Sr2NiCoSi4O12 (C2) was studied in ML-r2SCAN+U, where its mean sound speed equals 4.33 km/s.

GaSc₄Te₂Se (P2/m, monoclinic) was studied in ML-r²SCAN, where its mean sound speed equals 3.17 km/s.

Ba3PrNb2S9 (P-3m1) was studied in ML-r²SCAN, where its mean sound speed equals 3.00 km/s.

Within ML-r²SCAN, Sn₂CaScLa (I-4m2, tetragonal) is found to have a mean sound speed of 2.66 km/s.

Within ML-r²SCAN, PtNiS₂ (Pmna, orthorhombic) is found to have a mean sound speed of 2.29 km/s.

FeCuCOCl₄ (P-1, triclinic) was studied in ML-r2SCAN+rVV10, where its mean sound speed equals 1.66 km/s.

BaPbS2 (P21/c) was studied in ML-r2SCAN+rVV10, where its mean sound speed equals 1.89 km/s.

Within ML-r²SCAN, TiNbV₃O₁₂ (R3c, rhombohedral) is found to have a mean sound speed of 3.68 km/s.

Within ML-r²SCAN, ordered NiSn₀.₇₅Si₀.₂₅ (Pm, monoclinic) is found to have a mean sound speed of 2.78 km/s.

Zn2Ni (P-3m1) was studied in ML-r²SCAN, where its mean sound speed equals 2.63 km/s.

Ir₂Y₃La₂Sr₃ (Pm, monoclinic) was studied in ML-r²SCAN, where its mean sound speed equals 1.78 km/s.

Within ML-r²SCAN, CuRuHf₂ (P4/mmm, tetragonal) is found to have a mean sound speed of 2.63 km/s.

Within ML-r²SCAN, Ca2Ni3RuSi4 (P-4m2) is found to have a mean sound speed of 4.15 km/s.

ZnMn₂Sc₇Hf₆ (R3, rhombohedral) was studied in ML-r²SCAN, where its mean sound speed equals 2.59 km/s.

BaIn2Al2 (I4/mmm) was studied in ML-r²SCAN, where its mean sound speed equals 2.69 km/s.

Pt₅La (P6/mmm, hexagonal) was studied in ML-r²SCAN, where its mean sound speed equals 2.39 km/s.

Ag₂Y₂Si (C2/c, monoclinic) was studied in ML-r²SCAN, where its mean sound speed equals 2.38 km/s.

Th₂ZrN₃ (Immm, orthorhombic) was studied in ML-r²SCAN, where its mean sound speed equals 3.52 km/s.

Within ML-r²SCAN, Al6In2CO (Fm-3m) is found to have a mean sound speed of 3.75 km/s.

WAgSe₂O₈ (C2/m, monoclinic) was studied in ML-r2SCAN+rVV10, where its mean sound speed equals 2.00 km/s.

Sc4Ni3Zn (Pmm2) was studied in ML-r²SCAN, where its mean sound speed equals 2.60 km/s.

Within ML-r²SCAN, Ni₂PGa₂ (P-3m1, trigonal) is found to have a mean sound speed of 3.19 km/s.

Sr5GeSeO10 (P1) was studied in ML-r²SCAN, where its mean sound speed equals 3.16 km/s.

Within ML-r²SCAN, CaHf3Rh4 (R-3m) is found to have a mean sound speed of 2.13 km/s.